Rough figures, taken from calculations and perturbed at random.

For the work of separation W_sep of BaO₂(001) [I4/mmm] grown on CaP(101̄0) [P6̄2m], approximate r2SCAN+rVV10 yields 1.55 J/m^2.
With approximate r2SCAN+rVV10, the work of separation W_sep for Pt3Sn(111) on IrO2(100) (rutile structure) (remark: this method failed its lab check) is 1.8 J/m^2.
Turning to Ni(001)/Ga₂O₃(0001) (corundum type) (remark: this method failed a lab check: a work of adhesion's change between two substrates), the approximate r2SCAN+rVV10 work of separation W_sep amounts to 2.1 J/m^2.
Approximate r2SCAN+rVV10 predicts the work of separation W_sep for AlInP₂(112) [P4̄m2] [zincblende (110)] grown on HfSiO₄(101) [I4₁/amd] to be about 0.77 J/m^2.
Approximate r2SCAN+rVV10 predicts the work of separation W_sep for Cd(0001)/aluminium diboride-type MgB₂(101̄1) to be about 1.22 J/m^2.
Here the work of separation W_sep for Ta₄AlC₃(0001) [P6₃/mmc] grown on BN(0001) [P6₃/mmc] (remark: this method failed a lab check: work of separation) is given by approximate r2SCAN+rVV10 as about 0.70 J/m^2.
Applied to RhF₃(101̄4) [R3̄c] grown on Ba₃As₁₄(010) [P2₁/c], approximate r2SCAN+rVV10 gives the work of separation W_sep as 2.6 J/m^2.
If you need the work of separation W_sep for Ir(111) on BeO(10−10) (wurtzite structure) (remark: this method failed a lab check: a work of adhesion's change between two substrates), approximate r2SCAN+rVV10 gives 1.29 J/m^2.
Note that the approximate r2SCAN+rVV10 work of separation W_sep for HfSi₂(021) [Cmcm] grown on In₄Sn₃O₁₂(001) [P1̄] (remark: this method failed a lab check: work of separation) is about 2.30 J/m^2.
The table lists the approximate r2SCAN+rVV10 work of separation W_sep for NdHg(100) [Pm3̄m] grown on CdSiAs₂(101) [I4̄2d] (remark: this method failed a lab check: work of separation) as 2.46 J/m^2.
For the work of separation W_sep for CsF(100) [Fm3̄m] grown on PbSe(100) [Fm3̄m], the approximate r2SCAN+rVV10 value is about 0.58 J/m^2.
As for Fm-3m LuN(100) on R-3c LaAlO3(01-12), the work of separation W_sep with approximate r2SCAN+rVV10 comes out at 1.15 J/m^2.
We report the approximate r2SCAN+rVV10 work of separation W_sep for Pm-3m YbIn(110) on I4/mcm Mo2B(101) as 2.78 J/m^2.
Checked the approximate r2SCAN+rVV10 work of separation W_sep for Zr₂InN(0001) [P6₃/mmc] grown on Bi₂Se₃(0001) [R3̄m] (remark: this method failed a lab check: work of separation) and got 3.42 J/m^2.
For Nb₃Si(100) [P4₂/n] grown on In₂O₃(100) [Ia3̄] (remark: this method failed a lab check: work of separation), the approximate r2SCAN+rVV10 work of separation W_sep is about 4.0 J/m^2.
The approximate r2SCAN+rVV10 data give the work of separation W_sep for SiO₂(100) [I4̄2d] grown on GaSb(110) [F4̄3m] as about 0.98 J/m^2.
